Formula, Symmetry, Functional, Absorptive part of the interband relative permittivity at 5 eV
Hf6AlGa, P4/mmm, ML-r²SCAN, 7.44